C19H15BiO4S (P-1), O migration by the vacancy mechanism, charge: -2, path: the easiest by ML-r2SCAN+U on a learned potential's paths -> diffusion energy barrier 1.20 eV
PdRb6H2 (C2/m), Pd vacancy hopping, path: the easiest by ML-r2SCAN on a learned potential's paths -> diffusion energy barrier 0.95 eV
Cu5Sr6As7 (I4/m), Sr vacancy hopping, path: the easiest by ML-r2SCAN on a learned potential's paths -> diffusion energy barrier 1.16 eV
CuK2As (Cmcm), migration of the Cu interstitial, ion charge: 1, path: the easiest by ML-r2SCAN+rVV10 on a learned potential's paths -> diffusion energy barrier 0.36 eV
VCa2AsO7 (Imma), migration of the Ca interstitial, ion charge: 2, path: the easiest by ML-r2SCAN on a learned potential's paths -> diffusion energy barrier 0.35 eV
Lu2BaO4 (Pnma), O vacancy hopping, ion charge: -2, path: the easiest by ML-r2SCAN on a learned potential's paths -> diffusion energy barrier 0.71 eV
beryllium sulphide (BeS) (F-43m), S vacancy hopping, ion charge: -2, path: the easiest by ML-HSE06 on a learned potential's paths -> diffusion energy barrier 2.45 eV
YGa(BO3)2 (C2), Y migration by the vacancy mechanism, charge: 2, path: the easiest by ML-HSE06 on a learned potential's paths -> diffusion energy barrier 2.66 eV
Mo2InCuO8 (C2/m), Cu vacancy hopping, ion charge: 2, path: the easiest by ML-HSE06 on a learned potential's paths -> diffusion energy barrier 1.18 eV
SbAlO4 (I41/a), Sb vacancy hopping, ion charge: 3, path: the easiest by ML-r2SCAN on a learned potential's paths -> diffusion energy barrier 2.73 eV
Sc2MgO4 (I41/a), Mg vacancy hopping, ion charge: 2, path: the easiest by ML-r2SCAN+U on a learned potential's paths -> diffusion energy barrier 0.99 eV
Ga8As7Sb (F-43m), Ga migration by the vacancy mechanism, charge: 3, path: the easiest by ML-r2SCAN on a learned potential's paths -> diffusion energy barrier 2.06 eV